Output of a DFT surrogate for known or invented materials:

In5W2As in I4/mcm by ML-DFT-r2SCAN → predicted band gap 0.00 eV
zircon-type TbAsO4(110)/cubic Si(111) heterostructure by ML-r2SCAN+rVV10 with HSE06 band edges (remark: 4f levels left out) → VBM of the film relative to the substrate -4.24 eV
Cu2As/AlN(0001) by ML-DFT-r2SCAN → γ_int 1.72 J m-2
Y2Pd3AgGe4 in P-4m2 by ML-DFT-r2SCAN → shear modulus 30.4 GPa
Ca4YLuNiSnRh2 in P1, (10-1) surface by ML-DFT-r2SCAN → vacuum work function 2.69 eV
Sr8Ca5Nb3B6O28 in #2 by ML-DFT-HSE06 → predicted band gap 1.41 eV
(100) Sc3Tl4InTe6S2 surface in #115, from the bulk band edges by ML-r2SCAN+rVV10 → valence band maximum below the vacuum level 4.83 eV
NdAl3(BO3)4 (neodymium aluminum borate) in #155, at 300 K by ML-DFT-r2SCAN → lattice thermal conductivity κ_l in the absence of isotopic disorder 9.7 W/(m·K)
amorphous niobium-iron-nickel (42 at.% Nb, 41 at.% Fe and 17 at.% Ni) by ML-DFT-r2SCAN (remark: a learned potential made the glass; the modulus is about 15% above a fully relaxed glass's) → Young's modulus 125 GPa
MgSn3Ge3Rh4 in #121 by ML-DFT-r2SCAN → plasma frequency ω_p 3.06 eV
copper hafnium oxide (Cu4HfO4) in #2, (001) surface by an ML model of the study of adsorption in HSE06 (starting from r2SCAN's structures) → HSE06 adsorption energy of CO -0.91 eV
B2S3 in C2/m, Be on B's site by ML-r2SCAN+rVV10 with HSE06 band edges (remark: further charges may be stable) → acceptor level (0/-1) above E_v 0.81 eV
Ba3CuZr4(AsO4)8 in #1 by ML-DFT-PBEsol → heat of formation -2.09 eV atom⁻¹
Sn(SCP)F in Pnma, (210) surface, from the bulk band edges by ML-DFT-HSE06 → valence band maximum below the vacuum level 5.66 eV
(100) Ca4OSe3 surface in #215 by ML-DFT-r2SCAN → E_surf 0.53 J m-2
praseodymium scandium oxide (PrSc3O6) in #11, neutral vacant Sc site, Sc-rich by ML-DFT-r2SCAN → E_f 12.83 eV
amorphous Ba47Hf38Si15 oxynitride with 13% N by ML-DFT-r2SCAN (remark: a learned potential made the glass) → total dielectric constant (electronic + ionic) 14.5
melt-quenched amorphous Te13.8La12.3Ba11.5Al2O60.5 by ML-r2SCAN+rVV10 (remark: a learned potential made the glass) → gravimetric density 5.49 g/cm^3
(111) intermetallic TiNiRhIn surface in #216 by ML-DFT-r2SCAN → E_surf 1.88 J m-2
Zn3GaAlTe4 in I-4m2 by ML-DFT-HSE06 → predicted band gap 1.08 eV
AlO(OH) (aluminium oxyhydroxide) in #160 by ML-DFT-HSE06 → predicted band gap 7.68 eV
BaSnO3/LaYO3 on SrTiO3(001) by an ML model of a dielectric-dependent hybrid + spin-orbit coupling (remark: this method failed a lab check) → VBM of the first layer relative to the second layer -0.75 eV
melt-quenched amorphous Ca16.8Al13.7B13.7O52N3.9 by ML-DFT-r2SCAN (remark: a learned potential made the glass) → total dielectric constant (electronic + ionic) 9.0
intermetallic Ba8Mg19ZrIn4 in #156, Ba vacancy migration, path: the easiest by ML-r2SCAN on a learned potential's paths → migration barrier 0.70 eV
tetragonal Nb5Si3(101) on a hexagonal TaB2(10-12) substrate by ML-r2SCAN+rVV10 (remark: this method failed a lab check) → interfacial work of separation 4.40 J m-2
strontium magnesium bismuth oxide (Sr2MgBi6O12) in #148, Sr_Mg + Mg_Sr antisite pair, charge: 0 by ML-DFT-r2SCAN → defect formation energy E_form of a closely spaced antisite pair 1.07 eV
Mn5Co6Si in Immm by ML-DFT-r2SCAN → predicted band gap 0.00 eV
LiPO3NH3 in #173, antisite N on the O sublattice by ML-DD-RSH-CAM (remark: further charges may be stable) → donor level (+1/0) above E_v 3.17 eV
strontium gallium oxide (Sr5Ga6O14) in #36, (001) surface, from the bulk band edges by ML-r2SCAN+U → valence band maximum below the vacuum level 5.93 eV
SiBSeNF2 in #160 by ML-DFT-r2SCAN → high-frequency dielectric constant ε_∞ (r2SCAN) 3.18
intermetallic Np3Mn3Bi2Pt in #74 by ML-DFT-r2SCAN → predicted band gap 0.00 eV
cubic CdS(110)/orthorhombic NdGaO3(100) heterostructure, lattice match 2 by ML-r2SCAN+rVV10 with HSE06 band edges (remark: 4f levels left out) → VBM of the film relative to the substrate 1.68 eV